compound, symmetry, theory, remark, highest zone-center phonon frequency [cm-1]
CaCrOSe2, #12, ML-r²SCAN, without LO-TO splitting, 567
Ba2CrO4, #43, ML-r2SCAN+U, without LO-TO splitting, 759
Rb2S3Sn, #15, ML-r²SCAN, without LO-TO splitting, 388
Ag2CaGeO4, #7, ML-r²SCAN, without LO-TO splitting, 755
F7MnRb3, #127, ML-r²SCAN, without LO-TO splitting, 643
AlNaSTe3Zn2, #31, ML-r2SCAN+rVV10, without LO-TO splitting, 422
Ga2NaS4Sn, #121, ML-r²SCAN, without LO-TO splitting, 330
Mn2Se6Ta, #12, ML-r2SCAN+rVV10, without LO-TO splitting, 282